Estimates, from a fitted model

ML-estimated room-temperature resistivity [μΩ·cm]
Pt<sub>6</sub>Co<sub>6</sub>Fe<sub>6</sub>CrTa<sub>3</sub> is 58
MnAs2 is 168
Cu<sub>5</sub>Ga<sub>2</sub>Lu is 18.3
AuPd<sub>2</sub>Lu [Fm-3m, no. 225] is 17.1
Ti<sub>4</sub>Te<sub>2</sub>O is 307
ErOs4Se12 [Im-3, no. 204] is 274
Al<sub>2</sub>NiLa is 46.0
Y6Ta4Al43 is 49.3
MoSn<sub>12</sub>Fe<sub>2</sub> is 93
Zr5Pt2.7Ni0.3C0.3 [P63/mcm] is 325
Mn23B6 [Fm-3m] is 131
ordered Ti<sub>0.5</sub>Hf<sub>0.5</sub>In<sub>0.5</sub>Al<sub>0.5</sub> is 38.1
FeMg<sub>2</sub> is 48.9
Mg(GaGe)2 [I4/mmm] is 70
HfSb is 82
GdAl1.4Si0.6 is 83